Approximate values from a learned model:

According to ML-r2SCAN+rVV10 with HSE06 band edges, the interface between Sb (0001) and tetragonal zirconia-type ZrO<sub>2</sub> (101) has a Φ<sub>Bn</sub> of 1.91 eV.

At the ML-r2SCAN+rVV10 with HSE06 band edges level, the interface between CoAl (110) and YTaO<sub>4</sub> (−111) shows a Φ<sub>Bn</sub> of 1.72 eV.

At the ML-r2SCAN+rVV10 with HSE06 band edges level, the interface between Tl (0001) and corundum-type Al<sub>2</sub>O<sub>3</sub> (01−12) shows a Φ<sub>Bn</sub> of 3.73 eV.

According to ML-r2SCAN+rVV10 with HSE06 band edges, Be(0001) on Ti-ended PbTiO3(100) (tetragonal perovskite structure) has a Φ<sub>Bn</sub> of 0.84 eV.

According to ML-r2SCAN+rVV10 with HSE06 band edges, the interface between Au (001) and Ca-terminated CaZrO<sub>3</sub> (010) has a Φ<sub>Bn</sub> of 2.83 eV.

According to ML-r2SCAN+rVV10 with HSE06 band edges, the interface between Be (0001) and LaAlO<sub>3</sub> (10−14) has a Φ<sub>Bn</sub> of 1.48 eV.

According to ML-r2SCAN+rVV10 with HSE06 band edges, the interface between Bi (0001) and La<sub>2</sub>O<sub>3</sub> (0001) has a Φ<sub>Bn</sub> of 2.83 eV.

At the ML-r2SCAN+rVV10 with HSE06 band edges level, the interface between Cd (0001) and BaO-terminated BaSnO<sub>3</sub> (001) shows a Φ<sub>Bn</sub> of -0.14 eV.

At the ML-r2SCAN+rVV10 with HSE06 band edges level, the interface between Ir (111) and MgF<sub>2</sub> (110) shows a Φ<sub>Bn</sub> of 3.59 eV.

According to ML-r2SCAN+rVV10 with HSE06 band edges, Ni(111) on BaF2(110) (fluorite structure) has a Φ<sub>Bn</sub> of 3.72 eV.

At the ML-r2SCAN+rVV10 with HSE06 band edges level, the interface between Cr (110) and Zr-terminated CaZrO<sub>3</sub> (010) shows a Φ<sub>Bn</sub> of 1.64 eV.

At the ML-r2SCAN+rVV10 with HSE06 band edges level, the interface between Ag (111) and 4H-type SiC (11−20) shows a Φ<sub>Bn</sub> of 1.53 eV.

At the ML-r2SCAN+rVV10 with HSE06 band edges level, the interface between Be (0001) and ZnO (11−20) shows a Φ<sub>Bn</sub> of -0.13 eV.

At the ML-r2SCAN+rVV10 with HSE06 band edges level, the interface between Na (110) and KBr (001) shows a Φ<sub>Bn</sub> of 0.97 eV.

At the ML-r2SCAN+rVV10 with HSE06 band edges level, the interface between Ir (111) and Cu<sub>2</sub>O (111) shows a Φ<sub>Bn</sub> of 1.15 eV.

At the ML-r2SCAN+rVV10 with HSE06 band edges level, the interface between Zn (0001) and InTaO<sub>4</sub> (010) shows a Φ<sub>Bn</sub> of 1.69 eV.

According to ML-r2SCAN+rVV10 with HSE06 band edges, the interface between Cu (001) and Hf-terminated SrHfO<sub>3</sub> (101) has a Φ<sub>Bn</sub> of 2.47 eV.

According to ML-r2SCAN+rVV10 with HSE06 band edges, the interface between Fe (110) and ZnTiO<sub>3</sub> (0001) has a Φ<sub>Bn</sub> of 1.41 eV.

According to ML-r2SCAN+rVV10 with HSE06 band edges, the interface between Sn (100) and La<sub>2</sub>SiO<sub>5</sub> (100) has a Φ<sub>Bn</sub> of 2.58 eV.

At the ML-r2SCAN+rVV10 with HSE06 band edges level, the interface between Ag (111) and ZnGa<sub>2</sub>O<sub>4</sub> (001) shows a Φ<sub>Bn</sub> of 1.19 eV.

At the ML-r2SCAN+rVV10 with HSE06 band edges level, the interface between Sc (0001) and rutile-type TiO<sub>2</sub> (101) shows a Φ<sub>Bn</sub> of 0.35 eV.

At the ML-r2SCAN+rVV10 with HSE06 band edges level, Pb(001) on Na2O(110) (antifluorite structure) shows a Φ<sub>Bn</sub> of 0.80 eV.

At the ML-r2SCAN+rVV10 with HSE06 band edges level, the interface between AgMg (110) and PbO (001) shows a Φ<sub>Bn</sub> of 0.71 eV.

According to ML-r2SCAN+rVV10 with HSE06 band edges, the interface between Pb (001) and HfGeO<sub>4</sub> (112) has a Φ<sub>Bn</sub> of 2.90 eV.

At the ML-r2SCAN+rVV10 with HSE06 band edges level, the interface between Sb (0001) and YVO<sub>4</sub> (110) shows a Φ<sub>Bn</sub> of 0.42 eV.

At the ML-r2SCAN+rVV10 with HSE06 band edges level, the interface between Co (0001) and YTaO<sub>4</sub> (010) shows a Φ<sub>Bn</sub> of 1.20 eV.

At the ML-r2SCAN+rVV10 with HSE06 band edges level, the interface between Re (0001) and Ti-terminated PbTiO<sub>3</sub> (100) shows a Φ<sub>Bn</sub> of 0.62 eV.

At the ML-r2SCAN+rVV10 with HSE06 band edges level, the interface between W (110) and ZnF<sub>2</sub> (110) shows a Φ<sub>Bn</sub> of 1.65 eV.

According to ML-r2SCAN+rVV10 with HSE06 band edges, Os(0001) on Si2N2O(110) (sinoite structure) has a Φ<sub>Bn</sub> of 4.31 eV.

At the ML-r2SCAN+rVV10 with HSE06 band edges level, the interface between TiAl (101) and Nb<sub>2</sub>O<sub>5</sub> (110) shows a Φ<sub>Bn</sub> of 0.30 eV.

According to ML-r2SCAN+rVV10 with HSE06 band edges, the interface between CoAl (110) and Li<sub>3</sub>PO<sub>4</sub> (010) has a Φ<sub>Bn</sub> of 4.24 eV.

At the ML-r2SCAN+rVV10 with HSE06 band edges level, the interface between Pd (001) and NaF (001) shows a Φ<sub>Bn</sub> of 4.47 eV.